Values estimated by a neural network for known or invented materials (not first-principles results).

| formula | space group | system | functional | migration barrier [eV] |
|---|---|---|---|---|
| tetragonal zinc indium telluride ZnIn₂Te₄ | #82 | Teᵢ migration, path: the easiest | ML-HSE06 on a learned potential's paths | 0.48 |
| monoclinic Y₂O(CN₂)₂ | #15 | O diffusion via vacancies, ion charge: -2, path: the easiest | ML-HSE06 on a learned potential's paths | 1.51 |
| monoclinic Ca₆Lu₃P₇O₂₈ | #4 | Lu diffusion via vacancies, ion charge: 3, path: the easiest | ML-r2SCAN on a learned potential's paths | 2.20 |
| hexagonal vanadium silicide VSi₂ | #191 | Si diffusion via vacancies, path: the easiest | ML-r2SCAN on a learned potential's paths | 0.39 |
| monoclinic plutonium oxide Pu₂O₅ | #15 | O diffusion via vacancies, ion charge: -2, path: the easiest | ML-r2SCAN+U on a learned potential's paths | 0.60 |
| monoclinic strontium gallium oxide SrGa₄O₇ | #15 | Sr diffusion via vacancies, ion charge: 2, path: the easiest | ML-r2SCAN on a learned potential's paths | 3.54 |
| hexagonal cadmium indium silicide CdIn₂Si₂ | #194 | Inᵢ migration, path: the easiest | ML-r2SCAN+rVV10 on a learned potential's paths | 0.31 |
| Sc5ZrN5 | C2/m | N migration by the vacancy mechanism, path: the easiest | ML-r2SCAN on a learned potential's paths | 3.80 |
| tetragonal Sb₂O₂Te | #139 | O diffusion via vacancies, ion charge: -2, path: the easiest | ML-r2SCAN on a learned potential's paths | 0.52 |
| tetragonal nickel fluoride NiF₂ | #136 | Ni diffusion via vacancies, ion charge: 2, path: the easiest | ML-r2SCAN on a learned potential's paths | 1.27 |
| rhombohedral lithium nitride Li₂N | #166 | Li diffusion via vacancies, path: the easiest | ML-r2SCAN+rVV10 on a learned potential's paths | 0.31 |
| ZnWO4 | P2/c | Zn migration by the vacancy mechanism, charge: 2, path: the easiest | ML-r2SCAN on a learned potential's paths | 1.31 |
| orthorhombic In(SH)S | #31 | H diffusion via vacancies, ion charge: 1, path: the easiest | ML-r2SCAN+rVV10 on a learned potential's paths | 0.71 |
| orthorhombic SrAlSiN₃ | #26 | Al diffusion via vacancies, ion charge: 3, path: the easiest | ML-r2SCAN on a learned potential's paths | 2.39 |
| AgCd2FeS4 | Pmn21 | Ag migration by the vacancy mechanism, charge: 1, path: the easiest | ML-r2SCAN on a learned potential's paths | 0.94 |
| SrCu2O2 | I41/amd | Cu migration by the vacancy mechanism, charge: 1, path: the easiest | ML-r2SCAN on a learned potential's paths | 0.68 |
| cubic radium indium tantalum oxide Ra₂InTaO₆ | #225 | O diffusion via vacancies, ion charge: -2, path: the easiest | ML-r2SCAN on a learned potential's paths | 0.99 |
| trigonal NiRhIO₆ | #163 | Iᵢ migration, ion charge: 2, path: the easiest | ML-HSE06 on a learned potential's paths | 1.17 |
| monoclinic barium lutetium gallium oxide Ba₃LuGa₃O₉ | #3 | O diffusion via vacancies, ion charge: -2, path: the easiest | ML-HSE06 on a learned potential's paths | 0.57 |
| SrCuSi4O10 | P4/ncc | Sr migration by the vacancy mechanism, charge: 2, path: the easiest | ML-r2SCAN on a learned potential's paths | 2.86 |
| Sc2O3 | Ia-3 | O migration by the vacancy mechanism, charge: -2, path: the easiest | ML-r2SCAN on a learned potential's paths | 0.96 |
| LaTbO3 | C2/c | O migration by the vacancy mechanism, charge: -2, path: the easiest | ML-r2SCAN on a learned potential's paths | 0.57 |
| monoclinic NiPd₂P₄S₂ | #14 | Pd diffusion via vacancies, ion charge: 1, path: the easiest | ML-HSE06 on a learned potential's paths | 1.87 |
| MgGa2GeN4 | I-42m | Mg migration by the vacancy mechanism, charge: 2, path: the easiest | ML-r2SCAN on a learned potential's paths | 2.85 |
| monoclinic lutetium niobium oxide LuNbO₄ | #12 | Lu diffusion via vacancies, ion charge: 3, path: the easiest | ML-r2SCAN on a learned potential's paths | 2.06 |
| orthorhombic barium nitride Ba₂N₃ | #62 | N diffusion via vacancies, path: the easiest | ML-r2SCAN on a learned potential's paths | 1.13 |
| PaTa3S6O28 | Amm2 | S migration by the vacancy mechanism, charge: 3, path: the easiest | ML-r2SCAN on a learned potential's paths | 2.06 |
| tetragonal cobalt beryllium oxide CoBe₃O | #115 | O diffusion via vacancies, path: the easiest | ML-r2SCAN on a learned potential's paths | 2.74 |
| tetragonal zinc cadmium telluride ZnCd₃Te₄ | #111 | Znᵢ migration, ion charge: 2, path: the easiest | ML-HSE06 on a learned potential's paths | 0.74 |
| rhombohedral cadmium gallium oxide CdGa₂O₄ | #166 | O diffusion via vacancies, ion charge: -2, path: the easiest | ML-r2SCAN on a learned potential's paths | 0.95 |
| tetragonal rubidium lithium telluride RbLiTe | #129 | Li diffusion via vacancies, ion charge: 1, path: the easiest | ML-r2SCAN+rVV10 on a learned potential's paths | 0.63 |
| monoclinic potassium strontium chloride KSr₅Cl₁₁ | #12 | Cl diffusion via vacancies, ion charge: -1, path: the easiest | ML-HSE06 on a learned potential's paths | 0.50 |